Estimates, from a fitted model

For each compound: ML-estimated band gap [eV]; ML-estimated atomic volume [Å³/atom]; ML-estimated total thermal conductivity [W/(m K)]
Tl0.9In0.9Ge0.1Se2 1.70 28.2 0.436
La2Fe3Bi3S10O29 2.68 14.22 1.58
AgCdPS4 2.71 21.8 0.86
TiH6C6Ni3Br7N9 2.28 17.03 2.22
Al2Te2O7 4.38 13.28 2.45
SrNiCO3F2 4.38 11.28 2.91
Ag4ZrSe4 1.39 23.9 0.330
PI2N 2.87 31.9 2.10
Cu3Sb0.07As0.93S4 1.26 18.54 2.92
Te0.46C0.54O2 4.42 12.79 2.13
Tm2CdTe4 1.16 33.2 1.25
Tm6HgWSe3O10 1.74 15.56 1.37
B0.99C0.01 1.88 7.52 64
Er0.99Ca0.01CdO3 3.57 13.76 3.61
Sr2.53La0.47Sn0.77Bi2.23Se8 0.74 28.6 0.436
SiGeS3 2.71 23.2 2.61